compound & space group & functional & remark & result \\
\hline
Sn$_6$In$_4$LaCa$_2$Ba$_2$ & R$\bar{3}$m & ML-r²SCAN & - & resistivity at 300 K 85 μΩ cm \\
Lu$_2$Si$_2$O$_7$ (lutetium pyrosilicate) & C2/m & ML-PBE0 & - & static dielectric constant 9 \\
Ru$_4$NiZr$_5$ & P4/mmm & ML-r²SCAN & - & resistivity at 300 K 15 μΩ cm \\
Im$\bar{3}$ IrAs$_3$(100)/Pa$\bar{3}$ PdSb$_2$(110) junction, fit 2 & - & ML-r2SCAN+rVV10 & this method failed a lab check & work of separation 1.7 J/m² \\
HfSiS/1L h-BN & - & ML-r2SCAN+rVV10 & - & unrelaxed work of separation 0.3 J/m² \\
monolayer WSSe (Se side down) on HfSiS & - & ML-r2SCAN+rVV10 & - & unrelaxed work of separation 0.3 J/m² \\
Cu$_2$Bi$_5$K$_3$S$_{10}$ & Pnnm & ML-r2SCAN+rVV10 & - & predicted band gap 0.9 eV \\
KAsS5 & P21/c & ML-r²SCAN & - & mean electron effective mass 2.1 electron masses \\